Compound  Symmetry  System  Theory  Remark  Result
Y3Zr9Mn3C14  P-31m  Zr and C on each other's sites, charge: 0  ML-DFT (r2SCAN)  -  energy to exchange two nearby atoms 6.5 eV
Ta3SiS3  P21/m  -  ML-DFT (r2SCAN)  -  formation energy -0.9 eV/atom
amorphous C36H52Si12 at 1.772 g/cm³  -  -  ML-DFT (r2SCAN)  a learned potential made the glass  static dielectric constant 4.6
Ta (110)–ML ZrSe2 interface  -  -  ML-r²SCAN+rVV10  -  unrelaxed work of separation 2.3 J/m²
amorphous Al57Ta38Hf5 oxide  -  -  ML-r²SCAN+rVV10  a learned potential made the glass  density 5.8 g/cm³
ZnSrSiO4  P21/m  (011) surface  ML-DFT (r2SCAN)  -  surface energy 0.7 J/m2
Ga10Co3Ag2Ru3Rh4  Pm  -  ML-DFT (r2SCAN)  -  plasma frequency 3.0 eV
Si2ON2  Cmc21  Ni_{Si}  ML-r²SCAN with HSE06 band edges  further charges may be stable  transition level above valence band (+1/0) 0.7 eV
β-AlIn0.25Ga0.75O3/β-Al0.5In0.5GaO3, coherently strained to (−201)-oriented β-Ga2O3  -  -  an ML model of a dielectric-dependent hybrid + spin-orbit coupling  this method failed a lab check  hole barrier from the first layer into the second -0.5 eV
BaI2·2H2O  C2/c  -  ML-DFT (r2SCAN)  without LO-TO splitting  highest zone-center phonon frequency 3555 cm-1
CsCeBeSe4  P21/m  (10-1) surface  ML-DFT (r2SCAN)  -  surface energy 0.2 J/m2
(0001)-oriented NiTiO3 surface  R-3  -  ML-DFT (r2SCAN)  -  adsorption energy of N by r2SCAN 2.5 eV